Estimates, from a fitted model

Columns: ML-estimated static dielectric constant ε_s; ML-estimated enthalpy of formation [eV/atom]
BaSrV<sub>2</sub>O<sub>7</sub> (barium strontium vanadium oxide): 10 -2.92
La<sub>2</sub>MnPdO<sub>6</sub> (lanthanum manganese palladium oxide): 20 -2.68
Ho<sub>0.02</sub>Tm<sub>1.98</sub>Te<sub>3</sub> (holmium thulium telluride): 17 -1.52
Mn<sub>2</sub>S<sub>7</sub> (manganese sulfide): 10 -0.53
SmNbTiO6 [Pnma]: 38 -3.35
BaCa<sub>2</sub>Ge<sub>2</sub>O<sub>7</sub>: 11 -2.78
Hg<sub>4</sub>NdLa<sub>3</sub>O<sub>10</sub> (mercury neodymium lanthanum oxide) [Cm, no. 8]: 17 -2.30
TlBrO3: 16 -0.34
YAlS<sub>3</sub> (yttrium aluminum sulfide): 13 -1.87
Tm2SnB2O8: 12 -3.09
NdTaMn<sub>2</sub>O<sub>6</sub> (neodymium tantalum manganese oxide): 25 -2.90
PrBa<sub>4</sub>B<sub>3</sub>O<sub>10</sub>: 12 -3.17
CsCeTa2O7 [Pmc21]: 41 -3.22
platinum diiodide (PtI<sub>2</sub>): 8 -0.16
ScLi<sub>3</sub>Ge<sub>2</sub>O<sub>7</sub>: 9 -2.54
CaPrGaO<sub>4</sub> (calcium praseodymium gallium oxide): 18 -3.15
CaBr<sub>4</sub>O<sub>11</sub> [P6<sub>3</sub>22, no. 182]: 8 -0.45
CeSnS3: 18 -1.50
V<sub>4</sub>BaSeO<sub>14</sub>: 11 -2.21
W<sub>2</sub>V<sub>2</sub>O<sub>11</sub> (tungsten vanadium oxide): 21 -2.23
CoBr3: 5.8 -0.59
aluminium monoselenide (AlSe): 8 -0.98
Ba<sub>2</sub>Yb<sub>0.9</sub>Tb<sub>0.1</sub>NbCe<sub>0.018</sub>O<sub>6.036</sub>: 35 -3.47
Ho<sub>0.95</sub>Ba<sub>2</sub>Ce<sub>0.018</sub>NbY<sub>0.05</sub>O<sub>6.036</sub>: 40 -3.44
SrW0.93Mo0.07Se4 [I41/a]: 11 -0.89
Bi<sub>0.68</sub>Y<sub>0.32</sub>VO<sub>4</sub> (bismuth yttrium vanadium oxide): 31 -2.33
Pd<sub>0.25</sub>Fe<sub>0.75</sub>Sc<sub>2</sub>S<sub>4</sub> (palladium iron scandium sulfide): 14 -1.68
Pb<sub>0.91</sub>Si<sub>0.09</sub>Te: 350 -0.33
Dy<sub>3</sub>Hg<sub>2</sub>Br<sub>13</sub> (dysprosium mercury bromide): 9 -1.61
Yb0.1Er0.9Mn2O5: 20 -2.66
NdNa<sub>4</sub>B<sub>3</sub>S<sub>3</sub>O<sub>17</sub>: 7.3 -2.33
Sr<sub>2</sub>PrNbO<sub>6</sub> (strontium praseodymium niobium oxide): 33 -3.33